Within ML-r2SCAN+rVV10, the Pb(001)–rock salt-structured LiF(001) interface (remark: this method failed a lab check) is found to have a work of separation of 0.23 J/m2.